## Ta$_{2}$Se–monolayer MoSe$_{2}$ interface
ML-r2SCAN+rVV10 results
work of adhesion W$_{adh}$ for rigid separation: 0.35 J m-2

## monolayer GeSe on HfN(100)
ML-r2SCAN+rVV10 results
work of adhesion W$_{adh}$ for rigid separation: 1.68 J m-2